Estimates from a network trained on simulations for possibly hypothetical materials (not calculations)

Ac2TiMnCdFeO9 (P-1); ML-HSE06, on the structure from r2SCAN+U; ion-clamped dielectric constant 5.18
SrNb5Ga3GeO17 (C2/m); ML-hybrid DFT (HSE06); ion-clamped dielectric constant 5.47
CaTiTeO6 (Pm); ML-DFT (r2SCAN); high-frequency dielectric constant ε_∞ (r2SCAN) 4.04
Sb8Se3S9 (P-1); ML-HSE06+D3; ion-clamped dielectric constant 11.5
Mg2Cd6TeS7 (P2_1); ML-DFT (r2SCAN); high-frequency dielectric constant ε_∞ (r2SCAN) 5.16
HoVO4 (I41/amd); ML-DFT (r2SCAN); ion-clamped dielectric constant 4.02
cadmium tellurite (Pbca); ML-hybrid DFT (HSE06); ion-clamped dielectric constant 3.86
LaCo3Ni8O13 (Pmmm); ML-DFT (r2SCAN); ion-clamped dielectric constant 6.98
HgVGeO4 (P-3); ML-HSE06, on the structure from r2SCAN; electronic contribution to the relative permittivity at the HSE06 level 4.44
BaNb4CuO12 (Cmcm); ML-hybrid DFT (HSE06); ion-clamped dielectric constant 4.88
Sm6SeO12 (R-3); ML-DFT (r2SCAN); ion-clamped dielectric constant 4.19
PbGaO(BO3) (Pnma); ML-DFT (r2SCAN); ion-clamped dielectric constant 4.04
Rb2ZnSnS4 (I-4); ML-DFT (r2SCAN); ion-clamped dielectric constant 4.25
Er2Zr2O7 (P21/c); ML-DFT (r2SCAN); ion-clamped dielectric constant 4.00
Cu2ZnSiTe2Se2 (Fmm2); ML-DFT (r2SCAN); high-frequency dielectric constant ε_∞ (r2SCAN) 9.9
Rb3SiSe3 (C2/c); ML-DFT (r2SCAN); high-frequency dielectric constant ε_∞ (r2SCAN) 3.78
CsHBrF (P1); ML-DFT (r2SCAN); high-frequency dielectric constant ε_∞ (r2SCAN) 2.34
TlSbO2 (Cc); ML-DFT (r2SCAN); high-frequency dielectric constant ε_∞ (r2SCAN) 5.49
ZrGeVO6 (P-1); ML-r2SCAN+U and HSE06; ion-clamped dielectric constant 4.92
Cs2K3Sr2Ta2O8F3 (P-1); ML-DFT (r2SCAN); high-frequency dielectric constant ε_∞ (r2SCAN) 2.67
MgSiO3 (P-1); ML-DFT (r2SCAN); ion-clamped dielectric constant 2.63
K2PbZn2Se4 (C2/m); ML-DFT (r2SCAN); high-frequency dielectric constant ε_∞ (r2SCAN) 5.98
CdZrN2 (Pna2_1); ML-DFT (r2SCAN); ion-clamped dielectric constant 6.58
C13H17Cl2NO (P2_1); ML-hybrid DFT (HSE06); ion-clamped dielectric constant 2.64